A fitted model's guesses for possibly hypothetical materials (not first-principles results)

With ML-r2SCAN+rVV10, we obtain for ZnCdH10C3Se2N2 (Cmc21) an electron mass (along c) of 0.53 m_e.
With ML-DFT-r2SCAN, we obtain for Y₂TcGa₇ (P4/n) a least unscreened plasma energy over polarisations of 2.63 eV.
Calculations on CoAs (Pnma) with ML-DFT-r2SCAN yield an elastic constant (C13) of 106 GPa.
With ML-DFT-r2SCAN, we obtain for VOF3 (Imm2) a reflectance below the gap of 0.0623.
With ML-r2SCAN+rVV10, we obtain for ordered Ba₀.₅Sr₀.₅ (Cmcm) a cohesive energy of 2.08 eV/atom.
Calculations on Ca(111)/Ca-terminated orthorhombic perovskite-structured CaZrO₃(010) with ML-r2SCAN+rVV10 (remark: this method failed a lab check) yield a work of adhesion (at most twice the metal's surface energy) of 1.06 J/m².
With ML-DFT-r2SCAN, we obtain for Mg₂V₆C (P2₁/m) a transverse sound speed of 3.47 km/s.
With ML-r2SCAN+rVV10 shifted to the HSE06 gap, we obtain for C₁₀H₈ZnN₆O₄S₂ (P1̄) an efficiency of an ideal solar cell 0.5 μm thick by direct absorption of 1.9 %.
Calculations on NbSbS₅ (Pcca) with ML-r2SCAN+U shifted to the HSE06 gap yield a birefringence at long wavelengths of 0.54.
Calculations on Pb₅(AsO₄)₃Cl (C2/m) with ML-DFT-r2SCAN yield an estimated least direct gap with spin-orbit coupling of 3.29 eV.
Calculations on Ba₂Pt₃Zn (P4/mmm) with ML-DFT-r2SCAN (remark: probably metallic, and in good metals electrons carry most of the heat) yield a minimum lattice thermal conductivity of 0.417 W/(m K).
Calculations on a neutral Pt vacancy (V_Pt) in Pt₂Bi₃ (R3̄) with ML-DFT-r2SCAN yield a change of the net moment by a vacancy of 0.002 μB.
Calculations on BeHg₃PtO₂F₈ (P1̄) with ML-r2SCAN+rVV10 yield a distance to the next conduction band of 1.40 eV.
With ML-DFT-r2SCAN, we obtain for CaAgPd₂ (P4/mmm) a resistivity times mean free path along worst axis of 16.4 ×10⁻¹⁶ Ω m².
Calculations on CoCr₃Mn₄ (Pmmm) with ML-DFT-r2SCAN yield a reflectance (dip in reflectance) of 44.8 %.
Calculations on CsKP₂O₄ (Cmcm) with ML-DFT-r2SCAN yield a hole Frohlich coupling of 8.1.
With ML-r2SCAN+rVV10 and r2SCAN, we obtain for Ca4Y4Hf2SiSe12S4 (P-1) a hole Frohlich coupling of 2.04.
Calculations on In2Ga3Pd25 (P-62m) with ML-DFT-r2SCAN yield a density of 11.4 g/cm³.
With ML-DFT-r2SCAN, we obtain for Ca₂Ho₁₅Cd₄In₆Pb₆ (P3̄m1) a states at the Fermi level of 0.417 per eV per atom.
Calculations on Ba₃TaIn₂AsO₁₀ (P1̄) with ML-DFT-r2SCAN yield an elastic constant (C33) of 218 GPa.
With ML-r2SCAN+rVV10, we obtain for Mg₂In₈Ga (P4/mmm) (remark: probably metallic, and in good metals electrons carry most of the heat) a minimum lattice thermal conductivity of 0.324 W/(m K).
Calculations on NiPt₅ (P2₁/c) with ML-DFT-r2SCAN yield an elastic constant (C33) of 351 GPa.
With ML-r2SCAN+rVV10, we obtain for Mn2HfO4 (C2/m) a vibrational free energy (600 K) of -64 meV/atom.
With ML-DFT-r2SCAN, we obtain for KBa₁₄Mg₇Pd₂ (Pmma) a states at the Fermi level of 0.88 per eV per atom.
Calculations on LaRh₄Zn₃ (P4/mmm) with ML-DFT-r2SCAN yield a hydrostatic bulk modulus of 147 GPa.
Calculations on amorphous In-Al-Ba-Si-O (cation ratio In:Al:Ba:Si = 34:26:25:15) with ML-r2SCAN+rVV10 (remark: a learned potential made the glass) yield a mean bond length of 2.228 Å.
Calculations on RbLiMgS₂ (I4̄m2) with ML-r2SCAN and r2SCAN+rVV10 yield a refractive index of 1.90.
With ML-DFT-r2SCAN, we obtain for CoRh₂Ge₄ (C2/m) an elastic constant (C44) of 76.9 GPa.
Calculations on La₂Mn₃(SeO₃)₆ (P2₁/c) with ML-r2SCAN+U yield an electron density of states mass of 7.9 m_e.
With ML-DFT-r2SCAN, we obtain for MnNi3Al9 (C2/m) an elastic constant (C33) of 238 GPa.
Calculations on Eu substituting for Ba (Eu_Ba) in Ba₂Bi₂O₇ (Imma) with ML-DFT-HSE06 (remark: further charges may be stable) yield a transition level below conduction band (+1/0) of 0.18 eV.
Calculations on Hf₂NiIr (P2₁/m) with ML-DFT-r2SCAN yield a hydrostatic bulk modulus of 180 GPa.